Estimated by a model fitted to DFT

estimated HSE06 run on cubic diamond (C), F at an interstitial site adjacent to a substitutional Mg dopant (remark: shallow levels aren't counted) finished: acceptor ionization energy (−/0) = 1.85 eV
ML-estimated HSE06 run on baddeleyite-type HfO2, substitutional Zr on the Hf site adjacent to substitutional B on the Hf site (remark: shallow levels aren't counted) finished: acceptor ionization energy (−/0) = 0.97 eV
ML-predicted HSE06 run on Si, Na at an interstitial site adjacent to H at an interstitial site (remark: shallow levels aren't counted) finished: charge-state transition level (0/2+) referenced to the VBM = 0.14 eV
ML-predicted HSE06 run on hexagonal La2O3, substitutional In on the La site adjacent to substitutional Cu on the La site (remark: shallow levels aren't counted) finished: acceptor ionization energy (−/0) = 1.59 eV
ML-predicted HSE06 run on β-Ga2O3, substitutional Re on the Ga site adjacent to substitutional N on the O site (remark: shallow levels aren't counted) finished: charge-state transition level (2+/3+) referenced to the VBM = 1.37 eV
ML-estimated HSE06 run on 3C-SiC [F-43m], P on C's site next to Ti on C's site (remark: shallow levels aren't counted) finished: charge-state transition level (2+/3+) referenced to the VBM = 0.18 eV
ML-HSE06 run on HfZrO4 [Pc], Mn on Zr's site next to Ti on Hf's site, an ordered alloy (remark: shallow levels aren't counted) finished: charge-state transition level (2+/3+) referenced to the VBM = 0.47 eV
ML-HSE06 run on InGaZnO4 [#10], substitutional Zr on the Zn site adjacent to substitutional W on the In site, an ordered alloy (remark: shallow levels aren't counted) finished: charge-state transition level (3+/4+) referenced to the VBM = 2.04 eV
ML-predicted HSE06 run on ZnTe, vanadium at an interstitial site adjacent to N at an interstitial site (remark: shallow levels aren't counted) finished: charge-state transition level (+/2+) referenced to the VBM = 0.11 eV
surrogate HSE06 run on AlN, substitutional O on the N site adjacent to substitutional I on the N site (remark: shallow levels aren't counted) finished: charge-state transition level (+/3+) referenced to the VBM = 3.64 eV
ML-estimated HSE06 run on cubic Y2O3 [Ia-3], interstitial H next to interstitial K (remark: shallow levels aren't counted) finished: charge-state transition level (0/2+) referenced to the VBM = 3.17 eV
ML-estimated HSE06 run on monoclinic ZrO2, substitutional K on the Zr site adjacent to substitutional Ag on the Zr site (remark: shallow levels aren't counted) finished: charge-state transition level (2−/−) referenced to the VBM = 1.25 eV
estimated HSE06 run on cubic In2O3, substitutional K on the In site adjacent to substitutional C on the O site (remark: shallow levels aren't counted) finished: charge-state transition level (2+/4+) referenced to the VBM = 1.79 eV
estimated HSE06 run on quartz (SiO2) [#154], substitutional Y on the Si site adjacent to substitutional Fe on the Si site (remark: shallow levels aren't counted) finished: charge-state transition level (+/2+) referenced to the VBM = 0.19 eV
ML-HSE06 run on Si2N2O [Cmc21], Lu on Si's site next to Ti on Si's site (remark: shallow levels aren't counted) finished: charge-state transition level (3−/2−) referenced to the VBM = 6.52 eV
surrogate HSE06 run on alpha-Al2O3 [#167], Cu at an interstitial site adjacent to Cl at an interstitial site (remark: shallow levels aren't counted) finished: charge-state transition level (3+/4+) referenced to the VBM = 0.38 eV